Estimated by a model fitted to DFT

formula & symmetry & case & functional & remark & result \\
\hline
theta-Al2O3 & - & Ca on Al's site next to Mo on Al's site & estimated HSE06 & shallow levels aren't counted & location of ε(+2/+1) above the valence band edge 1.48 eV \\
4H-SiC & P63mc & nearest-neighbour configuration of a single Ti atom replacing Si and one Li atom in an interstitial position & ML-estimated HSE06 & shallow levels aren't counted & position of the +1/0 level above the VBM 2.36 eV \\
monoclinic HfO2 & - & nearest-neighbour pair of interstitial Cu and one N atom in an interstitial position & ML-estimated HSE06 & shallow levels aren't counted & thermodynamic charge transition level (0/-2) from the valence band 3.47 eV \\
monoclinic ZrO2 & P21/c & Be-on-Zr substitution and the Sc_Zr substitutional defect side by side & estimated HSE06 & shallow levels aren't counted & (0/-1) level measured from the valence band maximum 1.09 eV \\